interface between NbZn3 and β-Ga2O3(100)
functional: ML-DFT-r2SCAN
interfacial energy σ: 1.11 J/m²

interface between VSn2 and gallium phosphide (100)
functional: ML-DFT-r2SCAN
interfacial energy σ: 0.84 J/m²